Properties predicted by machine learning for known or invented materials (not first-principles results)

## GaInCuAgTe4 (I-4), substitutional magnesium on the indium site
ML-r²SCAN+rVV10 with HSE06 band edges results
remark: further charges may be stable
acceptor level (0/-) above Ev: 0.03 eV

## Pt3IrCu6GaMg5 (F-43m)
ML-r²SCAN results
plasma frequency ωp: 4.95 eV

## Mn16Ni47Be (I4/mmm)
ML-r²SCAN results
E_form: -0.19 eV per atom

## V6WCr (Pm)
ML-r²SCAN results
rigidity modulus: 50 GPa

## monoclinic ScTaO4(010) with a fcc Pt(111) overlayer
ML-r²SCAN+rVV10 with HSE06 band edges results
remark: this method failed a lab check
barrier height ΦBn: 2.40 eV

## HgCd4Ho2Se5S3 (R-3m)
ML-r²SCAN and r²SCAN+rVV10 results
total (electronic + ionic) dielectric constant: 17.2

## Ge0.11As0.02Te0.87 glass
an ML model of a learned potential results
density (d): 5.58 g cm⁻³

## Sc (Fd-3m), single niobium impurity atom
ML-r²SCAN results
heat of solution ΔH_sol from the pure element: 0.75 eV

## Zr0.43Ta0.42La0.15O2.135 glass
ML-r²SCAN results
remark: a learned potential made the glass
static dielectric constant: 21.8

## gadolinium magnesium bismuth oxide (GdMgBi5O10) (P-1), temperature: 300
ML-r²SCAN results
isotopically pure average lattice thermal conductivity at 300 K (r2SCAN, BTE): 1.40 W/m-K

## K0.5Ag0.5SbO3–KTa0.25Nb0.75O3 heterointerface, pseudomorphic on GdScO3(001)
an ML model of a dielectric-dependent hybrid + spin-orbit coupling results
remark: this method failed a lab check
band offset CBM(second layer) − CBM(first layer): 1.43 eV

## Si0.14As0.18Te0.3Se0.38 glass
ML-HSE results
remark: a learned potential made the glass
estimated band gap Eg excluding band-tail states: 1.92 eV

## titanium copper germanide (TiCu2Ge2) (I4/mmm), (116) surface plane
ML-GGA-PBEsol results
workfunction: 4.55 eV

## P-3m1 Sm2O2S(0001) on R-3m Ba3V2O8(0001)
ML-r²SCAN+rVV10 with HSE06 band edges results
remark: 4f levels left out
band offset VBM(film) − VBM(substrate): 1.89 eV

## (110) intermetallic TiWCu surface (P4/nmm)
ML-r²SCAN results
workfunction: 4.69 eV

## (01-12) MgBaP2O7 surface (R-3)
ML-r²SCAN results
E_vac − E_VBM: 6.78 eV

## copper tantalum oxide (Cu3TaO4) (P-1)
ML-r²SCAN results
bulk elastic modulus: 84 GPa

## Si0.22As0.19Te0.21Se0.38 glass
ML-r²SCAN+rVV10 results
remark: a learned potential made the glass
Young's modulus (Y): 14.9 GPa

## Ba8GeTe7O24 (I4mm), oxygen vacancy diffusion, ion charge: -2, path: the easiest
ML-r²SCAN on a learned potential's paths results
migration barrier Em: 0.60 eV

## Cs5H2F3 (C2/m)
ML-r²SCAN+rVV10 results
estimated band gap Eg: 3.49 eV

## Tl2InTaS5 (I4/m), (210) surface
ML-r²SCAN+rVV10 results
surface energy γ: 0.35 J m-2

## NaSr2Si3O9H (P-1), sodium vacancy
ML-HSE results
remark: further charges may be stable
acceptor level (0/-) above Ev: 0.99 eV

## Sc15Sn4As13 (I-4m2)
ML-r²SCAN results
average linear thermal expansion coefficient at 300 K: 11.5 ppm/°C

## orthorhombic P(010) with an orthorhombic Ni2Ge(001) overlayer
ML-r²SCAN+rVV10 with HSE06 band edges results
remark: this method failed a lab check
barrier height ΦBn: 0.28 eV

## iron indium molybdenum oxide (FeInMoO6) (P21)
ML-HSE results
estimated band gap Eg: 2.92 eV

## orthorhombic PtGe(001) grown on rhombohedral BaTiO3(11-20)
ML-r²SCAN+rVV10 results
remark: this method failed a lab check
work per unit area to separate the interface into two free surfaces: 1.02 J m-2

## PtIn32As7Al24 (Cmm2), (010) surface
ML-r²SCAN+rVV10 results
surface energy γ: 0.73 J m-2

## a-SiO2/a-HfO2 (oxide layer: 50% Ta + 50% V)
ML-r²SCAN results
remark: a learned potential made the glass; this method failed a lab check; the HfO2 is largely crystalline
threshold-voltage change (ΔVTH): -0.288 V

## trigonal SnS2(0001)/orthorhombic InI(010) heterojunction
ML-r²SCAN+rVV10 with HSE06 band edges results
band offset VBM(film) − VBM(substrate): -2.16 eV

## Zn3SeS2 (Cc)
ML-r²SCAN results
total (electronic + ionic) dielectric constant: 8.9

## β-Al0.25In0.5Ga1.25O3/β-Al1.25In0.25Ga0.5O3 on β-In0.5Ga1.5O3(−201)
an ML model of a dielectric-dependent hybrid + spin-orbit coupling results
remark: this method failed a lab check
band offset CBM(second layer) − CBM(first layer): 0.59 eV

## Rh(001) on top of corundum-type Al2O3(01−12)
ML-r²SCAN+rVV10 with HSE06 band edges results
barrier height ΦBn: 4.49 eV